Surrogate-model predictions

ML-estimated HSE06 run on alpha-quartz SiO2, complex of magnesium at the silicon position and a nitrogen interstitial finished: association energy (> 0 is attractive) for (Mg_{Si}-N_{i})^{••} formed from Mg_{Si}^{•} + N_{i}^{•} = 2.7 eV
ML-HSE06 run on c-Si, complex of substitutional scandium and a manganese interstitial finished: association energy (> 0 is attractive) for Fermi energy at the valence band edge = 1.17 eV
ML-HSE06 run on sapphire (Al2O3), complex of gallium at the aluminum position and tin at the aluminum position finished: association energy (> 0 is attractive) for Fermi energy at the valence band edge = -0.13 eV